Surrogate-model predictions

polar orthorhombic hafnium dioxide [Pca21], P dopant on an O site paired with a Nb dopant on a Hf site by ML-predicted HSE06 hybrid DFT (remark: shallow levels aren't counted) -> (+4/+6) transition level above the valence band 1.79 eV
cuprite dicopper oxide, migration of the Ta interstitial, q=+2 by estimated r2SCAN meta-GGA -> migration barrier 1.15 eV
4H-silicon carbide, F interstitial paired with a missing C atom by ML-HSE06 hybrid DFT (remark: shallow levels aren't counted) -> (+2/+3) triple donor level above the valence band 0.43 eV
α-quartz germanium oxide, Be interstitial paired with a Be dopant on a Ge site by ML-predicted HSE06 hybrid DFT -> binding energy of the complex (Be_Ge[0] + Be_i[+2] -> (Be_Ge–Be_i)[+2], positive = bound) 1.22 eV
ZnSe [F-43m], Ti migration by the interstitial mechanism, zinc-blende, charge +1 by ML-r2SCAN meta-GGA -> migration barrier 1.27 eV
quartz (silicon dioxide) [P3221], O interstitial paired with a Zn dopant on a Si site by ML-estimated HSE06 hybrid DFT -> binding energy of the complex (Zn_Si[-2] + O_i[-2] -> (Zn_Si–O_i)[-4], positive = bound) -2.33 eV
zincite (zinc(II) oxide), Zn interstitial paired with the Mn interstitial by ML-estimated HSE06 hybrid DFT -> binding energy of the complex (E_F = E_v + E_g/2, positive = bound) -0.67 eV
wurtzite AlN [P63mc], K on Al's site next to Na on Al's site by estimated HSE06 hybrid DFT -> binding energy of the complex (neutral pair from neutral constituents, positive = bound) 1.71 eV
HfZrO4 [Pc], Ta on Hf's site next to Ta on Zr's site, an ordered alloy by ML-HSE06 hybrid DFT -> binding energy of the complex (Ta_Hf[+1] + Ta_Zr[+1] -> (Ta_Hf–Ta_Zr)[+2], positive = bound) 0.04 eV
zinc-blende SiGe [F-43m], P on Si's site next to Sr on Ge's site, an ordered alloy by estimated HSE06 hybrid DFT -> binding energy of the complex (P_Si[+1] + Sr_Ge[-1] -> (P_Si–Sr_Ge)[0], positive = bound) 1.09 eV
α-aluminium oxide [R-3c], Li interstitial paired with a missing O atom by surrogate HSE06 hybrid DFT -> binding energy of the complex (v_O[0] + Li_i[-1] -> (v_O–Li_i)[-1], positive = bound) 2.55 eV
cubic indium sesquioxide, vanadium interstitial paired with an Y dopant on an In site by ML-predicted HSE06 hybrid DFT -> binding energy of the complex (Y_In[0] + vanadium_i[+3] -> (Y_In–vanadium_i)[+3], positive = bound) 0.11 eV
calcium fluoride (CaF2) [Fm-3m], missing F atom paired with a W dopant on a Ca site by estimated HSE06 hybrid DFT -> binding energy of the complex (W_Ca[+2] + v_F[+1] -> (W_Ca–v_F)[+3], positive = bound) -0.84 eV
wurtzite gallium(III) nitride, Y dopant on a Ga site paired with an Ag dopant on a Ga site by surrogate HSE06 hybrid DFT -> binding energy of the complex (Ag_Ga[0] + Y_Ga[0] -> (Ag_Ga–Y_Ga)[0], positive = bound) 0.11 eV
zircon-type hafnium orthosilicate, migration of the vanadium interstitial, q=+1 by ML-r2SCAN meta-GGA -> migration barrier 0.82 eV
zinc-blende gallium(III) arsenide, Zn dopant on a Ga site paired with a La dopant on a Ga site by surrogate HSE06 hybrid DFT -> binding energy of the complex (p-type limit, E_F = E_v, positive = bound) 0.16 eV